# Predictions of a model fitted to DFT for known or invented materials

At the ML-r2SCAN+rVV10 level, Al in dilute solid solution in black As shows a heat of solution with respect to the pure elemental solute of 0.17 eV. At the ML model of the study of a defect (r2SCAN, against HSE06's band edges) level, Al substituting for Si (Al_Si) in SiC [F-43m, #216] (remark: further charges may be stable) shows a defect formation energy for a midgap Fermi level, minimized over the allowed atomic chemical potentials of 1.11 eV. According to ML-r2SCAN+rVV10, amorphous Si15Ge10Te45Se30 (remark: a learned potential made the glass) has a mass per unit volume of 4.52 g/cm^3. According to ML-HSE06 + SOC, In0.25Al0.75As/GaAs0.3125Sb0.6875 on InP(001) (remark: this method failed a lab check) has a valence band discontinuity ΔEv (positive if higher in In0.25Al0.75As) of -0.93 eV.